# Approximate values from a learned model for possibly hypothetical materials (not first-principles results)

We ran ML-r2SCAN on a film of Nb5Te4 on CdZnTe2(110) and found that its interfacial energy is 0.49 J m⁻².

When YIr2 on GaN(000-1) is calculated with ML-r2SCAN, the interfacial energy is 1.14 J m⁻².

We ran ML-r2SCAN on a film of lanthanum on boron phosphide (001) and found that its interfacial energy is -1.60 J m⁻².

When a film of Mo8P5 on gallium nitride (10-10) is calculated with ML-r2SCAN, the interfacial energy is 1.73 J m⁻².

When a film of Pd2Ga on aluminum nitride (000-1) is calculated with ML-r2SCAN, the interfacial energy is 2.17 J m⁻².

When a film of VIr on CdZnTe2(001) is calculated with ML-r2SCAN, the interfacial energy is 1.41 J m⁻².

We ran ML-r2SCAN on a film of ScPd on gallium phosphide (001) and found that its interfacial energy is -0.06 J m⁻².

We ran ML-r2SCAN on TaNi2Ga on Si(110) and found that its interfacial energy is 0.40 J m⁻².

We ran ML-r2SCAN on a film of dizirconium silicide on cadmium sulfide (10-10) and found that its interfacial energy is -0.41 J m⁻².

When Ta2B on GaN(0001) is calculated with ML-r2SCAN, the interfacial energy is 1.26 J m⁻².

When a film of lutetium on gallium phosphide (001) is calculated with ML-r2SCAN, the interfacial energy is -3.09 J m⁻².

When a film of YPt2 on β-Ga2O3(010) is calculated with ML-r2SCAN, the interfacial energy is -0.17 J m⁻².